Ca2Pt3O8 (C2/m) by ML-r²SCAN → hole mass 3.22 m_e
Au$_{2}$NiRh$_{2}$ (#12) by ML-r²SCAN → shear modulus 60 GPa
SrSn$_{x}$Ti$_{1-x}$O$_{3}$ (x = 0.25)/LaAl$_{x}$Sc$_{1-x}$O$_{3}$ (x = 0.5) interface (substrate: PrScO$_{3}$(001)) by an ML model of a dielectric-dependent hybrid + SOC (remark: this method failed a lab check) → electron barrier from the first layer into the second 2.47 eV
BiBr$_{6}$HgK (#149), Se-for-Br substitution by ML-HSE (remark: further charges may be stable) → transition level above valence band (+1/0) 1.18 eV
a-SiO$_{2}$/a-HfO$_{2}$ interface with Mo–Ge oxide interlayer (cation ratio 50:50) by ML-r²SCAN (remark: a learned potential made the glass; this method failed a lab check; the HfO2 is largely crystalline) → threshold shift -0.181 V
O$_{6}$Te$_{2}$Ti (#136), absolute temperature 300 K by ML-r²SCAN → isotopically pure lattice thermal conductivity 2.48 W/(m K)
C$_{3}$Er$_{6}$Te$_{2}$(001) (#12) by ML-r²SCAN → work function 4.25 eV
Mg$_{3}$Pt$_{2}$Ru(111) (#227) by ML-r²SCAN → surface energy 1.37 J/m²
non-crystalline cobalt-iron-zirconium-boron (86 at.% Co, 5 at.% Fe, 5 at.% Zr and 4 at.% B) by ML-r²SCAN (remark: a learned potential made the glass; the modulus is about 15% above a fully relaxed glass's) → Young's modulus 152 GPa
InP/In$_{0.5}$Al$_{0.5}$As$_{0.6875}$Sb$_{0.3125}$ interface (substrate: InP(001)) by ML-HSE06 + SOC (remark: this method failed a lab check) → electron barrier from the first layer into the second 0.34 eV
Ca2SiO4 (C2/m), O vacancy, in the growth that favours it most by ML-r²SCAN with HSE06 band edges (remark: further charges may be stable) → formation energy with Fermi level in mid gap 0.88 eV
ordered MgTe$_{0.2}$Se$_{0.6}$S$_{0.2}$(10$\bar{2}$) (#4) by ML-r²SCAN → ionization energy 6.30 eV
Sn$_{10.5}$In$_{10.2}$W$_{7.7}$Nb$_{3.5}$O$_{68.1}$ glass by ML-r²SCAN+rVV10 (remark: a learned potential made the glass) → density 6.44 g/cm³
LuMnB2Os2 (R-3m) by ML-r²SCAN (remark: without LO-TO splitting) → highest zone-center phonon 672 cm⁻¹
MgNa$_{2}$Os$_{3}$S$_{10}$Sn (#15) by ML-r²SCAN+rVV10 → formation energy -0.69 eV per atom
B$_{2}$Ir$_{2}$Pr (#70), B–Ir exchange defect, charge: 0 by ML-r²SCAN → energy to exchange two nearby atoms 2.47 eV
Cs$_{3}$SbSe$_{3}$ (#198) by ML-r²SCAN and r²SCAN+rVV10 → electronic permittivity 3.91
Be$_{5}$O$_{15}$Sb$_{4}$ (#164), Li-for-Be substitution by ML-DD-RSH-CAM (remark: further charges may be stable) → transition level above valence band (0/-1) 2.17 eV
Cu$_{6}$Fe$_{3}$Lu$_{7}$Sn (#25) by ML-r²SCAN → predicted band gap 0.00 eV
Al$_{0.375}$Ga$_{0.625}$As$_{0.5625}$Sb$_{0.4375}$/In$_{0.4375}$Al$_{0.5625}$As$_{0.375}$P$_{0.625}$ interface (substrate: GaP$_{0.75}$Sb$_{0.25}$(001)) by ML-HSE06 + SOC (remark: this method failed a lab check) → hole barrier from the first layer into the second 0.98 eV
Si$_{13.2}$Ta$_{9.1}$Al$_{7.4}$Y$_{4}$O$_{66.3}$ glass by ML-r²SCAN (remark: a learned potential made the glass) → formation energy -3.07 eV/atom
Au3NbS4 (P-43m), interstitial Au by ML-DD-RSH-CAM (remark: further charges may be stable) → transition level above valence band (+1/0) 1.83 eV
GaNb$_{2}$Ni$_{3}$ (#194) by ML-r²SCAN → plasma frequency 3.08 eV
NiAl(110) on Sc2O3(110) (bixbyite structure) by ML-r²SCAN+rVV10 with HSE06 band edges → electron barrier 2.03 eV
B$_{23.3}$Zr$_{7.9}$Al$_{6.7}$Nb$_{1.6}$O$_{52}$N$_{8.5}$ glass by ML-r²SCAN (remark: a learned potential made the glass) → static dielectric constant 8.7
GaAs$_{1-x}$P$_{x}$ (x = 0.3125)/In$_{x}$Al$_{1-x}$P (x = 0.25) interface (substrate: GaP(001)) by ML-HSE06 + SOC (remark: this method failed a lab check) → electron barrier from the first layer into the second -0.49 eV
Al(110)/SnO(001) junction by ML-r²SCAN+rVV10 (remark: this method failed a lab check) → work of separation 0.55 J/m²
Fm-3m NaBr(110) on P63/mmc WSe2(0001) by ML-r²SCAN+rVV10 with HSE06 band edges → valence offset (film less substrate) -1.77 eV
Sn(100) on a rock salt-structured NaF(110) substrate by ML-r²SCAN+rVV10 with HSE06 band edges → electron barrier 3.46 eV
RhSc(111) (#221) by ML-r²SCAN → surface energy 2.01 J/m²
Sr$_{14.9}$Si$_{13.4}$Ge$_{10}$O$_{61.7}$ glass by ML-r²SCAN with HSE06's shift (remark: a learned potential made the glass; this method failed a lab check) → predicted Tauc gap 5.20 eV
C$_{2}$Ca$_{2}$GaTi$_{3}$ (#227) by ML-r²SCAN → phonon-limited resistivity at 300 K 52 μΩ cm